tetragonal Pt3Ge(101)/TiO2(100) [P4_2/mnm], lattice match 2
functional: ML-r2SCAN+rVV10
remark: this method failed a lab check
work of separation: 0.75 J/m²

hexagonal TaB2(10-12)/rhombohedral SrZrN2(10-14)
functional: ML-r2SCAN+rVV10
remark: this method failed a lab check
work of separation: 2.45 J/m²

tetragonal ScPO4(100)/tetragonal CuGaS2(101)
functional: ML-r2SCAN+rVV10
remark: this method failed a lab check
work of separation: 0.53 J/m²

tetragonal WSi2(001)/hexagonal Hf(0001), lattice match 3
functional: ML-r2SCAN+rVV10
remark: this method failed a lab check
work of separation: 4.70 J/m²

cubic InP(110)/cubic SrS(100)
functional: ML-r2SCAN+rVV10
remark: this method failed a lab check
work of separation: 0.41 J/m²

R-3m KBiS2(10-14) on P42/mnm TiO2(100)
functional: ML-r2SCAN+rVV10
remark: this method failed a lab check
work of separation: 0.43 J/m²

cubic Si(100)/monoclinic Al2O3(100)
functional: ML-r2SCAN+rVV10
remark: this method failed a lab check
work of separation: 0.54 J/m²

orthorhombic YF3(101)/cubic Sc2O3(110)
functional: ML-r2SCAN+rVV10
remark: this method failed a lab check
work of separation: 1.47 J/m²

orthorhombic CaAg(111)/trigonal Ti6O(0001)
functional: ML-r2SCAN+rVV10
remark: this method failed a lab check
work of separation: 2.39 J/m²

hexagonal Co(0001)/antifluorite Ir2P(100)
functional: ML-r2SCAN+rVV10
remark: this method failed a lab check
work of separation: 5.17 J/m²

bcc W(100)/VGe2(001) [I4/mmm], lattice match 2
functional: ML-r2SCAN+rVV10
remark: this method failed a lab check
work of separation: 4.94 J/m²

cubic Fe(100)/α2-Ti3Al(10-10), lattice match 2
functional: ML-r2SCAN+rVV10
remark: this method failed a lab check
work of separation: 4.22 J/m²

cubic LuMg(110)/α-MoGe2(100)
functional: ML-r2SCAN+rVV10
remark: this method failed a lab check
work of separation: 3.07 J/m²

monoclinic AlGa3N4(010) [wurtzite (11-20)]/cubic Rb2O(110)
functional: ML-r2SCAN+rVV10
remark: this method failed a lab check
work of separation: 1.40 J/m²

tetragonal Sr2TiO4(001)/tetragonal CuInS2(101)
functional: ML-r2SCAN+rVV10
remark: this method failed a lab check
work of separation: 0.66 J/m²

hexagonal Zr(0001)/cubic Nd(100)
functional: ML-r2SCAN+rVV10
remark: this method failed a lab check
work of separation: 2.30 J/m²

γ′-Cu3Al(001)/cubic GeTe(100)
functional: ML-r2SCAN+rVV10
remark: this method failed a lab check
work of separation: 1.25 J/m²

hexagonal WN(10-10)/hexagonal ZnS(10-10) [4H polytype]
functional: ML-r2SCAN+rVV10
remark: this method failed a lab check
work of separation: 0.57 J/m²

orthorhombic PtSi(100)/rhombohedral InF3(01-12)
functional: ML-r2SCAN+rVV10
remark: this method failed a lab check
work of separation: 1.20 J/m²

zinc-blende ZnTe(110)/tetragonal BaTiO3(110)
functional: ML-r2SCAN+rVV10
remark: this method failed a lab check
work of separation: 0.69 J/m²

P63/mmc BaAgP(10-12) on P4/nmm LaOF(001)
functional: ML-r2SCAN+rVV10
remark: this method failed a lab check
work of separation: 0.92 J/m²

cubic Bi4Si3O12(100)/tetragonal BaMoO4(001)
functional: ML-r2SCAN+rVV10
remark: this method failed a lab check
work of separation: 0.62 J/m²

hexagonal V2AlC(0001)/cubic C(100)
functional: ML-r2SCAN+rVV10
remark: this method failed a lab check
work of separation: 6.00 J/m²

C2/m MgMoO4(010) on Fm-3m PbSe(100)
functional: ML-r2SCAN+rVV10
remark: this method failed a lab check
work of separation: 0.34 J/m²